Estimated by a model fitted to DFT

Al substituting for Hf next to S on the O site in polar orthorhombic HfO2 was studied in estimated HSE06 (remark: shallow levels aren't counted), where its thermodynamic +5/+3 level above the valence band equals 1.23 eV.
A nearest-neighbor pair of N on the O site and substitutional Mg on the Ga sublattice in crystalline InGaZnO4, with Ga and Zn ordered in rows was studied in estimated HSE06 (remark: shallow levels aren't counted), where its -1/-2 charge-state transition energy above the VBM equals 2.78 eV.
Within ML-HSE06, the Ti-on-Hf substitution adjacent to one In atom in place of a host Si atom in hafnon, HfSiO4 (remark: shallow levels aren't counted) is found to have an energy of the -2/-3 transition above the valence band top of 6.72 eV.
The O_N-Ni_i complex in wurtzite AlN was studied in ML-predicted HSE06 (remark: shallow levels aren't counted), where its transition level for +2/+1 relative to the VBM equals 1.58 eV.
P on the Te sublattice directly beside an extra F atom between lattice sites in zinc-blende CdTe was studied in surrogate HSE06 (remark: shallow levels aren't counted), where its ε(0/-2) above the valence band maximum equals 0.74 eV.
Within ML-estimated HSE06, Ga on Si's site next to interstitial C in quartz (SiO2) [P3221] (remark: shallow levels aren't counted) is found to have a thermodynamic 0/-1 level above the valence band of 4.79 eV.
Within ML-estimated HSE06, Cu at a site normally held by La next to N substituting for O in hexagonal La2O3 (remark: shallow levels aren't counted) is found to have a transition level above valence band (0/-2) of 2.57 eV.
Within ML-predicted HSE06, substitutional S on the N sublattice next to a S_N substitution in β-Si3N4 (remark: shallow levels aren't counted) is found to have a ε(+2/0) − E_V of 3.65 eV.
Within estimated HSE06, a complex of a single Ti atom replacing In and Zn on the In sublattice at nearest-neighbour separation in zinc-blende InP [F-43m] (remark: shallow levels aren't counted) is found to have a ε(0/-1) referenced to the valence band edge of 1.32 eV.
P at a site normally held by Ti adjacent to one P atom in place of a host O atom in anatase (TiO2) was studied in ML-HSE06 (remark: shallow levels aren't counted), where its location of ε(+6/+4) above the valence band edge equals 2.42 eV.
Within ML-predicted HSE06, a complex of Mg replacing a Sn atom and a F interstitial in alpha-SnO [P4/nmm] (remark: shallow levels aren't counted) is found to have a transition level above valence band (0/-1) of 0.11 eV.
The Ga-on-Zr substitution as a nearest neighbour of an interstitial Mn atom in monoclinic ZrO2 was studied in ML-estimated HSE06 (remark: shallow levels aren't counted), where its energy of the +4/+3 transition above the valence band top equals 0.04 eV.